A dilute Ru impurity in face-centered cubic Rh was studied in ML-r2SCAN, where its solution energy E_sol (elemental solute reference) equals 0.11 eV.
The point defect V_Te⁰ in michenerite (PdBiTe) (Te-rich limit) was studied in ML-r2SCAN+rVV10, where its formation enthalpy equals 1.87 eV.
non-crystalline Ge29Sb10Se61 was studied in ML-r2SCAN+D3 (remark: a learned potential made the glass), where its estimated band gap (tail states excluded) equals 1.63 eV.
Within ML-r2SCAN+rVV10, a film of cubic InSb (110) on fcc Cu (100), lattice match 4 (remark: this method failed a lab check) is found to have a work of separation W_sep of 1.68 J/m2.
Within ML-r2SCAN, the rhombohedral ScInB2O6 (10-14) surface (R-3, rhombohedral) is found to have an ionization potential (IP) of 7.04 eV.
Within ML-r2SCAN+rVV10, triclinic Ba14H16CoN6O4S2 (P-1, triclinic) is found to have a K_0 of 37.4 GPa.
amorphous Si67Y18Tm15 oxide was studied in ML-r2SCAN (remark: a learned potential made the glass), where its estimated E_g (with band tails) equals 4.68 eV.
the cubic Xe (110)/β-BeO2H2 (001) heterointerface was studied in ML-r2SCAN+rVV10 with HSE06 band edges, where its barrier height for holes going from Xe to BeO2H2 equals 0.64 eV.
the CaGe/GaSb (100) interface was studied in ML-r2SCAN with HSE06 band edges (remark: this method failed a lab check), where its n-type barrier height equals 0.09 eV.
The point defect Co_Zn in cubic ordered Cd0.25Zn0.75Te (P-43m, cubic) was studied in ML-HSE06 (remark: further charges may be stable), where its (-/0) acceptor level above the valence band equals 1.50 eV.
The (110) surface of Sr2PdIn2 (C2/m) was studied in an ML model of the study of adsorption in HSE06+D4 (starting from r2SCAN's structures), where its energy of adsorption of hydrogen from D4-corrected HSE06 equals -0.42 eV.
trigonal Be2O3H2 (P-3m1, trigonal) was studied in ML-r2SCAN+rVV10, where its electron effective mass m* equals 0.56 m0.
amorphous Mo29N57Al14 was studied in ML-r2SCAN (remark: a learned potential made the glass), where its formation energy per atom (E_form) equals -0.59 eV atom⁻¹.
Within ML-r2SCAN+rVV10 with HSE06 band edges, the fcc Rh (111)/cubic ZnS (110) interface (remark: this method failed a lab check) is found to have an n-type barrier height of 1.22 eV.
non-crystalline 74.6SiO2·17.3TiO2·8.1Ta2O5 was studied in an ML model of a learned potential, where its density equals 3.06 g/cm3.
the orthorhombic Al3Zn13 (102) surface (Amm2, orthorhombic) was studied in ML-r2SCAN, where its specific surface energy equals 0.72 J/m2.
triclinic Pa2Pb2O7 (P1, triclinic) was studied in ML-r2SCAN (remark: without LO-TO splitting), where its top zone-centre optical mode equals 713 1/cm.
non-crystalline Ge33Sb15S52 was studied in ML-r2SCAN+rVV10 (remark: a learned potential made the glass), where its Young's modulus equals 27.5 GPa.
the hexagonal BiPtPa (11-24) surface (P63/mmc, hexagonal) was studied in ML-r2SCAN+rVV10, where its work function φ equals 3.83 eV.
Within ML-r2SCAN, orthorhombic Ru3ScB4 (Cmcm, orthorhombic) is found to have a plasma frequency ω_p of 2.87 eV.
Within ML-r2SCAN+rVV10 with HSE06 band edges, single-layer PdS2 in contact with Sb (01-12) (remark: this method failed a lab check) is found to have an n-type barrier height of 0.48 eV.
trigonal Mo3KS3 (P3m1, trigonal) was studied in ML-r2SCAN, where its ΔE_f equals -0.88 eV atom⁻¹.
The point defect V_N⁰ in rhombohedral Hf2B2N (R-3m, rhombohedral) (N-rich limit) was studied in ML-r2SCAN, where its formation enthalpy equals 3.67 eV.
Within ML-r2SCAN, tetragonal Ni4SrSb3 (P4/mmm, tetragonal) is found to have a K_0 of 84 GPa.